| compound | space group | method | remark | result |
|---|---|---|---|---|
| Al4AgGe2Ir2 | Fm-3m, cubic | ML-r2SCAN | - | ωp 4.54 eV |
| ScN(001)/CuAu(101) interface | - | ML-r²SCAN+rVV10 | this method failed a lab check | interfacial cleavage energy 1.43 J m-2 |